ML estimates for materials that may not exist (not calculations)

formula & method & remark & static dielectric constant ε$_0$ \\
\hline
Si$_{0.74}$Al$_{0.18}$Zr$_{0.08}$O$_{0.378}$N$_{1.021}$ glass & ML-DFT (r2SCAN) & a learned potential made the glass & 9.3 \\
34.1Al$_2$O$_3$·48.5TiO$_2$·17.4Ta$_2$O$_5$ glass & ML-DFT (r2SCAN) & a learned potential made the glass & 15.9 \\
amorphous Si64Sr22Ge14 oxide & ML-DFT (r2SCAN) & a learned potential made the glass & 6.49 \\
83SiO$_2$·14Al$_2$O$_3$·2.9Ta$_2$O$_5$ glass & ML-DFT (r2SCAN) & a learned potential made the glass & 4.70 \\
Al$_{35}$P$_{11}$Te$_{38}$Se$_{16}$ glass & ML-DFT (r2SCAN) & a learned potential made the glass & 12.5 \\
amorphous In32Cu25Si24Sn19 oxide & ML-DFT (r2SCAN) & a learned potential made the glass & 11.9 \\
amorphous Zn63Co37 oxide & ML-DFT (r2SCAN) & a learned potential made the glass & 13.4 \\
84Al$_2$O$_3$·16Y$_2$O$_3$ glass & ML-DFT (r2SCAN) & a learned potential made the glass & 10.1 \\
amorphous Ti70Ga30 oxide & ML-DFT (r2SCAN) & a learned potential made the glass & 23.5 \\
46SiO$_2$·29HfO$_2$·25MgO glass & ML-DFT (r2SCAN) & a learned potential made the glass & 9.0 \\
91.9SiO$_2$·8.1Li$_2$O glass & ML-DFT (r2SCAN) & a learned potential made the glass & 4.49 \\
amorphous Al44Si44Y12 oxide & ML-DFT (r2SCAN) & a learned potential made the glass & 7.06 \\
La$_{53}$S$_{47}$ glass & ML-DFT (r2SCAN) & a learned potential made the glass & 22.2 \\
71SiO$_2$·29TiO$_2$ glass & ML-DFT (r2SCAN) & a learned potential made the glass & 6.00 \\
Si$_{0.6}$Al$_{0.4}$O$_{1.617}$N$_{0.122}$ glass & ML-DFT (r2SCAN) & a learned potential made the glass & 5.56 \\
Si$_{0.57}$La$_{0.37}$Y$_{0.06}$O$_{0.426}$N$_{0.906}$ glass & ML-DFT (r2SCAN) & a learned potential made the glass & 17.1 \\